Output of a DFT surrogate for known or invented materials (not simulated directly).

| compound | method | valence offset (film less substrate) [eV] |
|---|---|---|
| Fm-3m Cs2SnCl6(110) on P-3m1 ZrSe2(0001) | ML-r2SCAN+rVV10 with HSE06 band edges | -2.4 |
| orthorhombic YF$_{3}$(111) on top of tetragonal CuGaSe$_{2}$(101) | ML-r2SCAN+rVV10 with HSE06 band edges | -5.6 |
| monoclinic MgWO$_{4}$(010) on top of cubic BaSe(100) | ML-r2SCAN+rVV10 with HSE06 band edges | -2.8 |
| cubic Cs$_{2}$GeF$_{6}$(110) on top of cubic GaSb(110) | ML-r2SCAN+rVV10 with HSE06 band edges | -6.4 |
| monoclinic HfO$_{2}$(10-1) on top of orthorhombic CsO(010) | ML-r2SCAN+rVV10 with HSE06 band edges | -2.3 |
| Fm-3m Li2S(110) on Pnnm RuSb2(110) | ML-r2SCAN+rVV10 with HSE06 band edges | -1.6 |
| Fd-3m C(110) on P63/mmc MoS2(0001) | ML-r2SCAN+rVV10 with HSE06 band edges | -1.2 |
| monoclinic HgCdO$_{2}$(11-1) on top of tetragonal ZrO$_{2}$(100) | ML-r2SCAN+rVV10 with HSE06 band edges | 0.5 |